Estimated by a model fitted to DFT

ML-estimated r²SCAN+rVV10 predicts that ZrO2 (110) [Pca21] covered by HfS3 (001) [P21/m] has a work of separation of 0.6 J/m². ML-estimated r²SCAN+rVV10 predicts that Ru (0001) bonded to NiGe (011) (MnP type) (remark: this method has passed no lab check, and failed one on pairs that react) has a work of separation of 3.2 J/m². ML-estimated r²SCAN+rVV10 gives V3Sb (110) [Pm-3n] covered by PdTe (10-10) [P63/mmc] a work of separation of 3.9 J/m². ML-estimated r²SCAN+rVV10 predicts that Pd2Ge (11-21) [P-62m] covered by V2AlC (0001) [P63/mmc] has a work of separation of 4.3 J/m².